Estimates, from a fitted model

# ML-estimated bandgap [electron-volts]; ML-estimated room-temperature thermal conductivity [W/mK]; ML-estimated Debye characteristic temperature [K]; ML-estimated enthalpy of formation [eV atom⁻¹]
Cs0.3Rb0.7AsF6 is 7.58 1.41 170 -2.62
Os0.95W0.05O2 is 0.78 32.9 440 -1.07
ZnGe0.95Ta0.05As2 is 1.09 7.2 310 -0.22
Na<sub>3</sub>AlS<sub>2.03</sub>Se<sub>0.97</sub> is 3.43 1.27 270 -1.39
Ga0.8Cd0.3Te0.2Sb0.7 is 0.72 3.71 230 -0.24
HoNb<sub>0.95</sub>Ta<sub>0.05</sub>O<sub>4</sub> is 4.86 2.64 430 -3.47
CaMo<sub>0.9</sub>W<sub>0.1</sub>O<sub>4</sub> is 4.37 3.42 390 -2.68
Si<sub>0.09</sub>Sn<sub>0.91</sub>O<sub>2</sub> is 3.97 33.9 560 -2.06
Cu<sub>0.8</sub>Co<sub>0.2</sub>Nb<sub>2</sub>O<sub>5.85</sub>N<sub>0.1</sub> is 1.96 2.23 460 -2.41
K7NbN4 is 1.76 1.52 260 -0.40
CsYS<sub>2</sub> (R-3m, #166) is 3.89 2.27 270 -2.17
Ca3SnPd2O9 is 1.70 3.32 490 -2.01
Pr3CrO6Cl3 is 2.14 1.72 310 -2.96
Ce<sub>1.6</sub>Pr<sub>0.4</sub>O<sub>3</sub> is 2.41 2.59 360 -3.77
Sr<sub>2</sub>Ge<sub>0.85</sub>Si<sub>0.15</sub>Se<sub>4</sub> (Pnma, #62) is 2.19 0.87 210 -1.48
Lu<sub>2</sub>S<sub>2.91</sub>Se<sub>0.09</sub> is 3.03 2.72 270 -2.28
ordered KS<sub>1.5</sub>Te<sub>0.5</sub>Bi (C2/c, #15) is 0.84 0.67 190 -0.76
KSnAgS3 is 2.21 0.57 190 -0.71
Y<sub>0.36</sub>Tm<sub>0.64</sub>VO<sub>4</sub> is 3.62 6.6 440 -3.18
Li<sub>2</sub>ZnGe<sub>3</sub>O<sub>8</sub> is 5.00 3.82 470 -2.07
Zr<sub>0.6365</sub>Hf<sub>0.0335</sub>S<sub>2</sub> is 2.03 4.67 290 -1.60
Cu<sub>2</sub>GeSe<sub>1.3</sub>Te<sub>1.7</sub> is 0.52 1.65 220 -0.21
K<sub>2</sub>SeI<sub>6</sub> is 1.32 0.497 110 -0.69
CaSe2Zn is 2.83 1.70 260 -1.50
Ba6Al2SnSe11 is 2.17 0.61 190 -1.79
Ba<sub>0.5</sub>Li<sub>0.6</sub>Ga<sub>0.5</sub>Ge<sub>1.4</sub>N<sub>3</sub> is 3.44 5.2 520 -0.62
Ag<sub>2</sub>Mo<sub>0.3</sub>W<sub>0.7</sub>I<sub>4</sub>O<sub>14</sub> is 3.05 0.71 210 -0.64
Tl<sub>0.8</sub>In<sub>0.8</sub>Si<sub>0.2</sub>Se<sub>2</sub> (I4/mcm, #140) is 1.87 0.385 140 -0.57
RbCd<sub>2</sub>AlS<sub>4</sub> is 3.04 1.31 220 -1.12
NbSN2 is 1.42 12.6 420 -0.64
MgPbSe<sub>3</sub> is 1.11 0.86 200 -0.71
Pb<sub>0.91</sub>Sn<sub>0.09</sub>Se is 0.12 1.32 170 -0.49